Approximate values from a learned model for real and hypothetical materials (not simulated directly).

ML-PBEsol run on Sc8Hg4Ge3Te [P2/m], neutral Ge vacancy, Ge-rich finished: energy of formation = 2.69 eV
ML-r²SCAN with HSE06's shift run on non-crystalline tantalum tellurium titanium oxide (Te/(Ta+Te+Ti) = 0.3, Ti/(Ta+Te+Ti) = 0.28) (remark: a learned potential made the glass; this method failed a lab check) finished: estimated Tauc bandgap E_g = 3.97 eV